Estimated by a model fitted to DFT

formula  space group  system  functional  migration barrier [eV]
fluorite-type cobalt disilicide  #225  migration of the Ru_Si–Vac_Si pair  ML-estimated r²SCAN  1.94
bixbyite scandium sesquioxide  #206  Hf_i diffusion, +4 charge state  estimated r²SCAN  2.32